ML-r2SCAN meta-GGA predicts that paired P-on-Hf and Hf-on-P antisites in HfP₂ (space group Pnma) (charge: 0) has a formation energy of a close antisite pair of 3.62 eV.
ML-r2SCAN+rVV10 gives a-GeSbSe (atomic ratio Ge:Sb:Se = 19:46:35) (remark: a learned potential made the glass) a mass density (ρ) of 5.45 g/cm3.
ML-r2SCAN with HSE06's shift gives amorphous Zr88Ti6Al6 oxide (remark: a learned potential made the glass; this method failed a lab check) an estimated band gap energy by the Tauc method of 4.70 eV.
ML-r2SCAN+rVV10 with HSE06 band edges gives the zinc(0001)/hafnium germanate (001) (scheelite type) interface an n-type SBH of 1.32 eV.